Machine-learning estimates for known or invented materials.

formula; space group; case; method; remark; result
barium calcium manganese oxide (BaCa3Mn2O8); P4mm, tetragonal; -; ML-r²SCAN+U; -; effective mass of electrons 0.5 m_e
KMn2TaC2O2; R-3m, rhombohedral; (0001) slab; ML-PBEsol; -; electron work function 1.9 eV
NaSbO3/KTaO3 interface, pseudomorphic on LSAT(001); -; -; an ML model of a dielectric-dependent hybrid + SOC; this method failed a lab check; conduction-band offset (KTaO3 minus NaSbO3) 0.9 eV
GaAs0.625P0.375/In0.6875Al0.3125As on In0.375Al0.625As(110); -; -; ML-HSE06 + SOC; this method failed a lab check; valence-band offset (GaAs0.625P0.375 minus In0.6875Al0.3125As) 0.0 eV
ZrGeTe4; Cmc2_1, orthorhombic; -; ML-r²SCAN and r²SCAN+rVV10; -; total (electronic + ionic) dielectric constant 17
intermetallic YIr4Ga6; P-6m2, hexagonal; -; ML-r2SCAN; -; predicted electronic band gap 0.0 eV
amorphous Si32Sc30Mg29Y9 oxynitride with 40% N; -; -; ML-HSE06; a learned potential made the glass; predicted band gap including tail states 3.9 eV
Ni7(TeO3)6Br2; R-3, rhombohedral; -; ML-r²SCAN+U; -; mh 7 m_e